# Values estimated by a neural network for materials that may not exist (not simulated directly)

At the ML-HSE06 level, a-Ge–Sb–Se (39 at.% Ge, 22 at.% Sb and 39 at.% Se) (remark: a learned potential made the glass) shows a predicted E_g excluding tail states of 1.47 eV. At the ML-HSE06 level, antisite Zr on the Ca sublattice (Zr_{Ca}) in Ca₂Al₂Zr₂O₉ (Pbcn, No. 60) (remark: further charges may be stable) shows a trap level E_t − E_v (0/+) of 5.51 eV. According to ML-r²SCAN+rVV10, a neutral vacant S site (Va_{S}) in CdY₂S₄ (Pnma, No. 62) (S-rich) has an energy of formation of 3.51 eV. At the ML-r²SCAN+rVV10 level, Cs5U2S4ICl8 (Immm) shows a predicted energy band gap of 1.08 eV. At the ML-r2SCAN level, AlCa in contact with a-HfO₂, with 2 O/nm² at the interface (remark: a learned potential made the glass; this method failed a lab check) shows an effective workfunction Φ_eff of 3.32 eV. According to ML-r²SCAN with HSE06's shift, a-Zr₀.₅₁Hf₀.₂₄Ca₀.₂₅Ox (remark: a learned potential made the glass; this method failed a lab check) has a predicted optical band gap E_g from the Tauc plot of 5.30 eV. At the ML-r2SCAN level, Nb₅Mn₃(212) (P4/mmm, No. 123) shows a γ_surf of 2.83 J/m2. According to ML-r²SCAN+rVV10, ordered Mg₀.₈Zn₀.₂S (P2₁/c, No. 14) has an effective mass of a hole (m*_h) of 1.22 mₑ.